Learned estimates of DFT results for materials that may not exist.

Mg8InTe7AuS3 [#216], evaluated at temperature T = 300 K
functional: ML-r2SCAN+rVV10
lattice thermal conductivity κ_l in the absence of isotopic disorder: 0.83 W/m·K

Sr(111)–MgO(110) interface
functional: ML-r2SCAN+rVV10
remark: this method failed a lab check
work of separation W_sep: 1.54 J/m2

CoAsS [#31]
functional: ML-r2SCAN
ω_p: 1.09 eV

Mn2Co2IrAuRu2 [#6]
functional: ML-r2SCAN
bulk modulus K: 187 GPa

Po [Pm-3m]
functional: ML-r2SCAN+rVV10
bulk modulus K: 52 GPa

CsAlHgF6 [P1]
functional: ML-r2SCAN+U
E_form: -2.98 eV/atom

LiMgYF6 [P321]
functional: ML-r2SCAN
remark: without LO-TO splitting
ω_max(Γ): 559 1/cm

Ca [#229], isolated Sn solute atom
functional: ML-r2SCAN
solution enthalpy referenced to the pure solute element: -1.38 eV

Ba3Cd on top of HfO2
functional: ML-r2SCAN
remark: a learned potential made the glass
work of separation W_sep without relaxation: 2.36 J/m2

4H-SiC(0001) with a GdSi overlayer
functional: ML-r2SCAN
interface energy E_int: 1.94 J/m2

Ag2GeOSe2 [Imm2], (010) surface
functional: ML-r2SCAN+rVV10
surface formation energy: 0.33 J/m2

LiGeBO4 [#82]
functional: ML-r2SCAN
remark: without LO-TO splitting
ω_max(Γ): 995 1/cm